Output of a DFT surrogate for materials that may not exist (not simulated directly).

We ran ML-r²SCAN+U shifted to the HSE06 gap on Y2V4SbO13 (I41/amd) and found that its ideal solar cell efficiency for a 0.5 μm thick absorber with direct absorption only is 18.7 %. We ran ML-r²SCAN shifted to the HSE06 gap on dysprosium oxytelluride (I4/mmm) and found that its ideal solar cell efficiency for a 0.5 μm thick absorber with direct absorption only is 2.0 %. We ran ML-r²SCAN+rVV10 shifted to the HSE06 gap on Be2OBrCl (C2/m) and found that its ideal solar cell efficiency for a 0.5 μm thick absorber with direct absorption only is 0.0 %. When Rb3BP2 (Ibam) is calculated with ML-r²SCAN+rVV10 shifted to the HSE06 gap, the ideal solar cell efficiency for a 0.5 μm thick absorber with direct absorption only is 10.4 %.